A fitted model's guesses for materials that may not exist (not simulated directly).

When a (010)-oriented Tb5SbSe5 surface [No. 12] is calculated with ML-DFT (r2SCAN), the work function is 3.19 eV.
When Ga2AsSb(001) with a TaCr2 overlayer is calculated with ML-DFT (r2SCAN), the interface energy is 0.98 J/m².
We ran ML-DFT (r2SCAN) on the Al–Pd exchange defect in AlPt4Pd3 [No. 139] (charge: 0) and found that its energy to exchange two nearby atoms is 0.26 eV.
When monolayer α-In2Se3 (tetrahedral In down) on W(110) is calculated with ML-r2SCAN+rVV10 with HSE06 band edges (remark: this method failed a lab check), the electron barrier is 0.49 eV.
We ran ML-hybrid DFT (HSE06) on Sn2SbSe4 [No. 38] and found that its estimated band gap is 0.00 eV.
We ran ML-r2SCAN with HSE06 band edges on a N dopant on a Si site in MgZn2SiTeS3 [No. 8] (remark: further charges may be stable) and found that its transition level above valence band (0/-1) is 0.88 eV.
When a PbTi0.5Sn0.5O3/SrSn0.5Zr0.5O3 heterostructure, pseudomorphic on LaScO3(001) is calculated with an ML model of a dielectric-dependent hybrid with spin–orbit coupling (remark: this method failed a lab check), the electron barrier from the first layer into the second is 2.28 eV.
When Pd(001) on Li2CO3(001) (zabuyelite structure) is calculated with ML-r2SCAN+rVV10 with HSE06 band edges, the electron barrier is 4.31 eV.
When Ag(110)/single-layer BiOI is calculated with ML-r2SCAN+rVV10 with HSE06 band edges (remark: this method failed a lab check), the electron barrier is -0.61 eV.
When a film of tetragonal AuI(001) on cubic CsAu(110) is calculated with ML-r2SCAN+rVV10 (remark: this method failed a lab check), the work of separation is 0.30 J/m².
We ran ML-r2SCAN+rVV10 on Rh(111) on an YTaO4(−111) substrate (remark: this method failed a lab check) and found that its work of separation is 1.25 J/m².
We ran ML-r2SCAN+rVV10 on Sn4Se3Te2 [No. 12] and found that its energy of formation is -0.32 eV/atom.
When V_Ba migration in Sc2Ba3Se5S [No. 123] (ion charge: 2, path: the easiest) is calculated with ML-r2SCAN on a learned potential's paths, the migration barrier is 1.09 eV.
We ran ML-r2SCAN+rVV10 on glassy SnO2-Ga2O3-ZnO-Al2O3 (20.4 mol% ZnO, 14.4 mol% Ga2O3 and 5.4 mol% Al2O3, balance SnO2) (remark: a learned potential made the glass) and found that its Young's modulus is 126 GPa.
We ran ML-DFT (r2SCAN) on a neutral Sr monovacancy in TiSrO3 [No. 140] (strontium chemical potential at its upper limit) and found that its defect formation energy is 9.46 eV.
When Pu8Na4N11 [No. 162] is calculated with ML-hybrid DFT (HSE06), the estimated band gap is 0.00 eV.